Surrogate-model predictions

With ML-r2SCAN+rVV10, we obtain for the CoGa3 (001)/InBr (010) interface (remark: this method failed a lab check: work of separation) a work of separation of 1.2 J/m².
With ML-r2SCAN+rVV10, we obtain for the ScAl3 (110)/Ni3Se2 (11-20) interface a work of separation of 3.62 J/m².
With ML-r2SCAN+rVV10, we obtain for the TeO2 (110)/LuTaO4 (010) interface a work of separation of 0.68 J/m².
Calculations on the Rh (001)/BaWO4 (101) interface with ML-r2SCAN+rVV10 (remark: this method failed a lab check: a work of adhesion's change between two substrates) yield a work of separation of 0.86 J/m².